{"formula": "Ga3 S1 Te2(001)", "sg": "Cmcm, orthorhombic", "xc": "ML-r2SCAN+rVV10", "ionization energy [eV]": 5.41}
{"formula": "As2 Ca3 Ge2 Pd3", "sg": "I4/mmm, tetragonal", "xc": "ML-r2SCAN+rVV10", "compression modulus [GPa]": 82}
{"formula": "Cd3 Cu9 I3 Se13 Sn1", "sg": "R3c, rhombohedral", "xc": "ML-HSE06", "predicted band gap Eg [eV]": 0.00}
{"formula": "Hf1 Se1 Te1", "sg": "P3m1, trigonal", "xc": "ML-optB86b-vdW", "E_form [eV/atom]": -1.09}
{"formula": "Ba1 Cu1 Sn1(11-21)", "sg": "P-62m, hexagonal", "xc": "an ML model of the study of adsorption in HSE06+D4 (starting from r2SCAN's structures)", "CO adsorption energy (HSE06+D4) [eV]": -1.21}
{"formula": "KxAg1−xTaO3 (x = 0.5)/Sr0.5Ca0.5Sn0.25Ti0.75O3 heterojunction on a (001) SrTiO3 substrate", "xc": "an ML model of a dielectric-dependent hybrid + SOC", "remark": "this method failed a lab check", "Ev(K0.5Ag0.5TaO3) - Ev(Sr0.5Ca0.5Sn0.25Ti0.75O3) [eV]": 0.38}
{"formula": "TiO2 (101) [I41/amd] on a RbHoSe2 (10-14) substrate", "xc": "ML-r2SCAN+rVV10 with HSE06 band edges", "remark": "4f levels left out", "Ev(TiO2) - Ev(RbHoSe2) [eV]": -3.04}
{"formula": "Al4 Hg1 Se9 Zn2", "sg": "P-1, triclinic", "case": "T = 300 K", "xc": "ML-r²SCAN", "κL (isotopically pure) [W m-1 K-1]": 1.98}
{"formula": "Mo3Fe3Al2", "sg": "Pmm2", "xc": "ML-r²SCAN", "Drude plasma frequency [eV]": 2.24}
{"formula": "Y", "sg": "P63/mmc", "case": "dilute Sn solute", "xc": "ML-r²SCAN", "heat of solution ΔH_sol from the pure element [eV]": -1.70}
{"formula": "Ba6 P8 Pd1 Ru2 S2", "sg": "P4mm, tetragonal", "xc": "ML-r²SCAN", "predicted band gap Eg [eV]": 0.00}
{"formula": "Ge/CdSe heterojunction on a (001) ZnTe substrate", "xc": "ML-HSE06 + SOC", "remark": "this method failed a lab check", "Ev(Ge) - Ev(CdSe) [eV]": 1.45}
{"formula": "Fm-3m LiCl(100) on I-42d CuAlSe2(101)", "xc": "ML-r2SCAN+rVV10 with HSE06 band edges", "Ev(LiCl) - Ev(CuAlSe2) [eV]": -3.23}
{"formula": "La3NiSiS7", "sg": "P1", "xc": "ML-HSE06 with spin-orbit coupling where it matters, over all directions", "average electron effective mass [m₀]": 6.0}
{"formula": "As1 F5 O1 Rb2", "sg": "I4mm, tetragonal", "xc": "ML-PBEsol+U", "remark": "without LO-TO splitting", "maximum zone-center phonon frequency (no LO-TO splitting) [cm-1]": 822}
{"formula": "AgTaxNb1−xO3 (x = 0.25)/SrxPb1−xSnO3 (x = 0.5) heterojunction on a (001) NdScO3 substrate", "xc": "an ML model of a dielectric-dependent hybrid + SOC", "remark": "this method failed a lab check", "Ev(AgTa0.25Nb0.75O3) - Ev(Sr0.5Pb0.5SnO3) [eV]": 0.18}
{"formula": "Bi3 Cl1 O4", "sg": "R3m, rhombohedral", "xc": "ML-r2SCAN+rVV10", "E_form [eV/atom]": -1.32}
{"formula": "HfRu (110) deposited on Hf5Te4 (110)", "xc": "ML-r2SCAN+rVV10", "remark": "this method failed a lab check", "separation work [J/m2]": 2.29}
{"formula": "Al3 V1 Zr2", "sg": "R-3m, rhombohedral", "xc": "ML-r²SCAN", "E_form [eV/atom]": -0.52}
{"formula": "amorphous 75.4Nb2O5–24.6WO3 (mol%)", "xc": "ML-r2SCAN+rVV10", "remark": "a learned potential made the glass", "energy of formation from the elements [eV/atom]": -2.71}
{"formula": "a-Sb10Si10Se80", "xc": "ML-r2SCAN+D3", "remark": "a learned potential made the glass", "form. energy [eV/atom]": -0.11}
{"formula": "B4 C3 Hf1 Ta2 W2", "sg": "P-6m2, hexagonal", "xc": "ML-PBEsol", "shear modulus [GPa]": 249}
{"formula": "Cu(Ge) alloy at 550 K", "xc": "ML-r²SCAN", "free energy of grain boundary segregation [eV]": -0.39}
{"formula": "CaS (100) deposited on TiO (20-1)", "xc": "ML-r2SCAN+rVV10", "remark": "this method failed a lab check", "separation work [J/m2]": 1.02}